Machine-learning estimates, not calculations

[ML-predicted HSE06] InP [F-43m], N migration by the interstitial mechanism, zinc-blende, charge -3: migration barrier = 1.66 eV
[ML-estimated r2SCAN] Si [Fd-3m], Ta migration by the interstitial mechanism, diamond-cubic, charge +2: migration barrier = 2.33 eV
[ML-HSE06] GaSb [F-43m, No. 216], vanadium diffusing interstitially, zinc-blende, +3 charge state: migration barrier = 1.28 eV
[ML-r2SCAN] Al2O3 [R-3c, No. 167], phosphorus diffusing interstitially, corundum, +1 charge state: migration barrier = 1.94 eV
[ML-estimated r2SCAN] HfO2 [P21/c, No. 14], palladium diffusing interstitially, monoclinic, +4 charge state: migration barrier = 3.61 eV
[ML-predicted r2SCAN] SnO2 [P42/mnm, No. 136], chromium diffusing interstitially, rutile, +2 charge state: migration barrier = 1.01 eV
[estimated r2SCAN] BeO [P63mc, No. 186], migration of the Te(O)–Va(O) pair, wurtzite, neutral: migration barrier = 5.59 eV
[ML-predicted r2SCAN] ZnTe [F-43m, No. 216], migration of the O(Te)–Va(Te) pair, zinc-blende, +1 charge state: migration barrier = 1.81 eV
[ML-r2SCAN] Y2O3 [Ia-3, No. 206], platinum diffusing interstitially, bixbyite, +1 charge state: migration barrier = 1.12 eV
[estimated r2SCAN] SiC [F-43m, No. 216], migration of the Ni(Si)–Va(Si) pair, 3C, -1 charge state: migration barrier = 3.82 eV